Approximate values: calculated results with some random noise added.

The predicted activation barrier for 3D migration (upper bound) for B migration by the interstitial mechanism in HfO2 (Pca21, polar orthorhombic, charge +3), using approximate r2SCAN, is about 2.92 eV.
Here the highest TS energy among impurity hops for Ni migration by the vacancy mechanism in ZrN (Fm-3m, rock-salt, on Zr's site, paired with a vacancy of Zr) is given by approximate r2SCAN as 2.6 eV.
With the approximate r2SCAN functional, the activation barrier for 3D migration (upper bound) for Ni interstitial migration in rutile germanium dioxide (+2 charge state, unpaired electrons: 2) (remark: By the program's test, r2SCAN's top is a crossing of two electronic states, and not a smooth saddle) works out to about 2.78 eV.
Approximate r2SCAN (VASP, relaxed) | B_Si at the a-Ti₀.₅₀Si₀.₅₀/Si contact (plane 4, site 3, 4 Si neighbours, sample 6) | change in electron barrier height (ΔΦ_B,n) | about 0.64 eV
